Estimates for ideal, clean interfaces

compound & functional & interfacial work of separation [J m-2] \\
\hline
I4/mmm MoSi2(110) on P6/mmm SrPd5(0001) & surrogate r²SCAN+rVV10 & 4.05 \\
P63mc CdSe(0001)A on P63/mmc Li3As(10-10) & surrogate r²SCAN+rVV10 & 1.05 \\